Machine-learning estimates, not calculations

| Crystal | Method | Remark | Result |
|---|---|---|---|
| Sn(100) on RuO2(110) (rutile structure) | ML-r2SCAN+rVV10 | this method has passed no lab check, and failed one on pairs that react | reversible work per unit area to separate the interface into two free surfaces 1.68 J/m2 |
| Pa-3 PdAs2(110) on Pm-3n V3Sb(110) | ML-r2SCAN+rVV10 | - | work per unit area to separate the interface into two free surfaces 4.15 J/m2 |
| TaN(10-10) (P-6m2) on cubic NdSe(100) | ML-r2SCAN+rVV10 | - | work per unit area to separate the interface into two free surfaces 2.03 J/m2 |
| antifluorite Rh2P(111) on cubic Rb2Te(111) | ML-r2SCAN+rVV10 | this method failed a lab check: work of separation | work per unit area to separate the interface into two free surfaces 0.61 J/m2 |
| Im-3m K(111) on P63/mmc Hf(10-11) | ML-r2SCAN+rVV10 | - | work per unit area to separate the interface into two free surfaces 0.91 J/m2 |
| hexagonal WC(10-10) on monoclinic La2Si2O7(001) | ML-r2SCAN+rVV10 | this method failed a lab check: work of separation | work per unit area to separate the interface into two free surfaces 1.15 J/m2 |
| orthorhombic LaRh(010) on fcc Ac(111) | ML-r2SCAN+rVV10 | - | work per unit area to separate the interface into two free surfaces 1.41 J/m2 |
| cubic NaF(100) on orthorhombic BaCO3(001) | ML-r2SCAN+rVV10 | - | work per unit area to separate the interface into two free surfaces 0.4 J/m2 |
| rhombohedral Ni3S2(10-11) on tetragonal PbTiO3(100) | ML-r2SCAN+rVV10 | this method failed a lab check: work of separation | work per unit area to separate the interface into two free surfaces 1.2 J/m2 |
| Ccce AuSn4(110) on I4/mmm In(001) | ML-r2SCAN+rVV10 | - | work per unit area to separate the interface into two free surfaces 0.95 J/m2 |
| orthorhombic InSbS3(001) on orthorhombic Ca2Ge(001) | ML-r2SCAN+rVV10 | - | work per unit area to separate the interface into two free surfaces 1.6 J/m2 |
| triclinic CaGe2O5(010) on rhombohedral KErS2(0001) | ML-r2SCAN+rVV10 | - | work per unit area to separate the interface into two free surfaces 0.4 J/m2 |